Formula & Space group & Case & Functional & Remark & Result \\
\hline
Nd2Y3Th2Mg5Au3O15 & R3m, #160 & - & ML-r2SCAN+rVV10 & - & formation energy per atom -3.09 eV per atom \\
YZrPTe & R3m, #160 & - & ML-r2SCAN & - & shear modulus μ 61 GPa \\
Sc3PdC & Imma, #74 & - & ML-r2SCAN & - & formation energy per atom -0.71 eV per atom \\
non-crystalline Al0.63Si0.17La0.11Ta0.09O1.675 & - & - & an ML model of a learned potential & - & ρ 3.84 g/cm³ \\
K3YFe4O12 & Amm2, #38 & - & ML-r2SCAN+U & - & formation energy per atom -1.74 eV per atom \\
Mg2Ga2PN5 & Cm & (010) surface, from the bulk band edges & ML-r2SCAN & - & ionisation energy 4.99 eV \\
Na2Ca2Ag2Br7Cl & Imm2, #44 & - & ML-r2SCAN+rVV10 & - & hole effective mass 1.92 m0 \\
Li4Be3(PO4)3F & P-43n & at 300 K & ML-r2SCAN & - & phonon thermal conductivity of the isotopically pure crystal 14.9 W/m·K \\
Nb3In on c-BN(001) & - & - & ML-r2SCAN with HSE06 band edges & this method failed a lab check & n-type Schottky barrier height 3.42 eV \\
Ti4Mn3V4SnO26 & P2_1/c, #14 & - & ML-r2SCAN+U & - & conduction-band effective mass 4.4 m0 \\
Ag2In2Se3S & C2 & N on S's site & ML-r2SCAN+rVV10 with HSE06 band edges & further charges may be stable & (0/-1) charge transition level above the VBM 0.38 eV \\
Zr6Ni3Se8S4 & P-3m1 & (10-11) surface & ML-r2SCAN & - & surface energy per unit area 0.54 J/m2 \\
BiGa2O5 & Pmc2_1, #26 & - & ML-r2SCAN+rVV10 & - & estimated energy band gap 0.40 eV \\
amorphous Si70Ta27Sc3 oxide & - & - & an ML model of a learned potential & - & ρ 3.53 g/cm³ \\
ThP(100)/Y3Ge5(011) interface & - & - & ML-r2SCAN+rVV10 & this method failed a lab check & work of separation 1.49 J/m2 \\
non-crystalline Si0.3Sb0.09Se0.21S0.4 & - & - & ML-r2SCAN+D3 & a learned potential made the glass & estimated electronic gap not counting tail states 2.34 eV \\
Zr3GeO8(001)/Ru(0001) interface & - & - & ML-r2SCAN+rVV10 & this method failed a lab check & work of separation 2.16 J/m2 \\
Hg2SeS4 & C2, #5 & neutral S vacancy, S-rich growth conditions & ML-r2SCAN & - & formation energy 0.69 eV \\
AgInOSe & R3m & - & ML-r2SCAN+rVV10 & without LO-TO splitting & highest-frequency Γ mode without LO–TO splitting 474 cm^-1 \\
amorphous SiO2/HfO2 with an oxide layer of 75% Lu and 25% Y & - & - & ML-r2SCAN & a learned potential made the glass; this method failed a lab check; the HfO2 is largely crystalline & ΔVt -0.270 V \\
WO3(001) with an Al(110) overlayer & - & - & ML-r2SCAN+rVV10 with HSE06 band edges & this method failed a lab check & n-type Schottky barrier height -0.90 eV \\
AgMnGaSe3 & Cm, #8 & - & ML-HSE06 & - & clamped-ion dielectric permittivity ε(∞) 6.45 \\
Mg4SeO3 & R3m, #160 & - & ML-r2SCAN and r2SCAN+rVV10 & - & low-frequency dielectric constant 6.6 \\
bilayer SrMgP2Se6 & - & - & ML-r2SCAN+rVV10 & this method failed a lab check & work of separation 0.235 J/m2 \\
amorphous Si64Pd36 at 2.320 g/cm³ & - & - & ML-r2SCAN+rVV10 & a learned potential made the glass & modulus of elasticity 109 GPa \\
InxGa1−xAs (x = 0.5625)/InAs1−xPx (x = 0.6875) interface (substrate: InP(001)) & - & - & ML-HSE06 + SOC & this method failed a lab check & ΔEc (InAs0.3125P0.6875 relative to In0.5625Ga0.4375As) 0.18 eV \\
Nd2Fe3PdCr4 & C222 & - & ML-r2SCAN & - & bulk elastic modulus 85 GPa \\
film of a-AlO0.6N0.6 on InGaAs2 & - & - & ML-r2SCAN with hybrid band edges & a learned potential made the glass; this method failed a lab check & electron injection barrier 2.32 eV \\
wolfram (W) & Im-3m, #229 & Ta at infinite dilution & ML-r2SCAN & - & heat of solution with respect to the pure elemental solute -0.53 eV \\
Mg2Ti3Ni23 & Pmmm & - & ML-r2SCAN & - & bulk elastic modulus 190 GPa \\
KV3AsP2O13(110) surface & Pna2_1, #33 & from the bulk band edges & ML-r2SCAN+U & - & ionisation energy 6.15 eV \\
TaPtTe5(110) surface & Cmcm, #63 & - & ML-r2SCAN+rVV10 & - & vacuum work function 4.84 eV \\